Surrogate-model predictions

We ran estimated r2SCAN+rVV10 on Fm-3m K2SnCl6(100) on R-3m BaSiF6(10-10) and found that its work of separation is 0.49 J/m².
When NiAl(110) [Pm3̄m] on top of Li₃As(101̄0) [P6₃/mmc] is calculated with estimated r2SCAN+rVV10 (remark: this method failed a lab check: work of separation), the work of separation is 0.95 J/m².
We ran estimated r2SCAN+rVV10 on KCl(100) [Fm3̄m] on top of Ba₃P₄(100) [Fdd2] and found that its work of separation is 0.28 J/m².
When Pt₃Si(110) [C2/m] on top of MgF₂(101) [P4₂/mnm] is calculated with estimated r2SCAN+rVV10 (remark: this method failed a lab check: work of separation), the work of separation is 0.62 J/m².
When Pm-3m SrTl(110) on P-4m2 HgCdTe2(100) [zincblende (110)] is calculated with estimated r2SCAN+rVV10 (remark: this method failed a lab check: work of separation), the work of separation is 1.21 J/m².
We ran estimated r2SCAN+rVV10 on WC(101̄1) [P6̄m2] on top of Au(110) [Fm3̄m] and found that its work of separation is 3.16 J/m².
When V₂GaC(101̄0) [P6₃/mmc] on top of Hf(101̄1) [P6₃/mmc] is calculated with estimated r2SCAN+rVV10, the work of separation is 3.27 J/m².
We ran estimated r2SCAN+rVV10 on P63/m Nb3S4(10-10) on P2/c ZnWO4(010) (remark: this method failed a lab check: work of separation) and found that its work of separation is 1.18 J/m².
We ran estimated r2SCAN+rVV10 on Cu3Au(111) on LiTaO3(11−20) (lithium niobate structure) (remark: this method failed a lab check: a work of adhesion's change between two substrates) and found that its work of separation is 0.93 J/m².
When ScS(100) [Fm3̄m] on top of SbI₃(101̄1) [R3̄] is calculated with estimated r2SCAN+rVV10 (remark: this method failed a lab check: work of separation), the work of separation is 0.76 J/m².
When TiSe₂(0001) [P3̄m1] on top of YH₂(111) [Fm3̄m] is calculated with estimated r2SCAN+rVV10, the work of separation is 2.06 J/m².
When ScGe(010) [Cmcm] on top of LaCuO₂(011̄2) [R3̄m] is calculated with estimated r2SCAN+rVV10 (remark: this method failed a lab check: work of separation), the work of separation is 1.61 J/m².
We ran estimated r2SCAN+rVV10 on the Rh(111)/GaPO₄(011̄2) interface (remark: this method failed a lab check: a work of adhesion's change between two substrates) and found that its work of separation is 1.18 J/m².
When KZnF₃(100) [Pm3̄m] on top of Te₂SO₇(010) [Pmn2₁] is calculated with estimated r2SCAN+rVV10, the work of separation is 0.15 J/m².
We ran estimated r2SCAN+rVV10 on Fe₃Al₂Si₄(010) [Cmcm] on top of Hf(101̄1) [P6₃/mmc] and found that its work of separation is 3.97 J/m².
We ran estimated r2SCAN+rVV10 on Im-3m Ir3Ge7(100) on F-43m AlSb(100) (remark: this method failed a lab check: work of separation) and found that its work of separation is 1.78 J/m².
When NaCl(100) [Fm3̄m] on top of AgLaOS(001) [P4/nmm] is calculated with estimated r2SCAN+rVV10, the work of separation is 0.66 J/m².
We ran estimated r2SCAN+rVV10 on Fe(111) [Im3̄m] on top of ThOTe(001) [P4/nmm] (remark: this method failed a lab check: work of separation) and found that its work of separation is 1.14 J/m².
When Ti₆Ge₅(110) [Ibam] on top of LuIr₂(111) [Fd3̄m] is calculated with estimated r2SCAN+rVV10, the work of separation is 4.43 J/m².
We ran estimated r2SCAN+rVV10 on Nb₃Si(110) [P4₂/n] on top of Cu(110) [Fm3̄m] and found that its work of separation is 3.95 J/m².
When ThGe(100) [Fm3̄m] on top of BaTiO₃(100) [P4mm] is calculated with estimated r2SCAN+rVV10 (remark: this method failed a lab check: work of separation), the work of separation is 1.29 J/m².
We ran estimated r2SCAN+rVV10 on CuGaSe₂(101) [I4̄2d] on top of AlAs(110) [F4̄3m] and found that its work of separation is 0.69 J/m².
We ran estimated r2SCAN+rVV10 on DyH₂(111) [Fm3̄m] on top of YCuO₂(112̄0) [P6₃/mmc] (remark: this method failed a lab check: work of separation) and found that its work of separation is 1.43 J/m².
We ran estimated r2SCAN+rVV10 on Ag(111) on TiAl-ended Ti3AlC(001) (antiperovskite structure) (remark: this method has passed no lab check, and failed one on pairs that react) and found that its work of separation is 2.37 J/m².